Fd-3m ZnAl2S4(110) on C2/c Ba2ZnO3(010) by ML-r2SCAN+rVV10 (remark: this method failed a lab check) → work of separation 0.60 J/m²
orthorhombic Ca2SnO4 (010) grown on tetragonal BaTiO3 (100) by ML-r2SCAN+rVV10 (remark: this method failed a lab check) → work of separation 2.01 J/m²
Pm-3m KMgF3(100) on P-4m2 AlGaAs2(100) [zincblende (110)] by ML-r2SCAN+rVV10 (remark: this method failed a lab check) → work of separation 0.49 J/m²
cubic RuAl (110) grown on L12 VIr3 (111) by ML-r2SCAN+rVV10 (remark: this method failed a lab check) → work of separation 5.52 J/m²
trigonal CaMg2As2 (0001) grown on tetragonal MoO2 (100) by ML-r2SCAN+rVV10 (remark: this method failed a lab check) → work of separation 0.92 J/m²
P63/mmc Mg(0001) on Fm-3m Rb2S(110) by ML-r2SCAN+rVV10 (remark: this method failed a lab check) → work of separation 0.47 J/m²
L12 NbRh3 (111) grown on hexagonal MoS2 (0001) by ML-r2SCAN+rVV10 (remark: this method failed a lab check) → work of separation 1.72 J/m²
cubic ZnSe (110) grown on tetragonal CrO2 (100) by ML-r2SCAN+rVV10 (remark: this method failed a lab check) → work of separation 0.61 J/m²
Fm-3m Cu(110) on R-3m Ba3P2O8(0001) by ML-r2SCAN+rVV10 (remark: this method failed a lab check) → work of separation 0.62 J/m²
cubic LaS (100) grown on cubic Dy2O3 (110) by ML-r2SCAN+rVV10 (remark: this method failed a lab check) → work of separation 1.02 J/m²
cubic CaTe (100) grown on rhombohedral Ti2O3 (0001) by ML-r2SCAN+rVV10 (remark: this method failed a lab check) → work of separation 1.11 J/m²
F-43m CdTe(111)B on Imma MgB7(001) by ML-r2SCAN+rVV10 (remark: this method failed a lab check) → work of separation 1.54 J/m²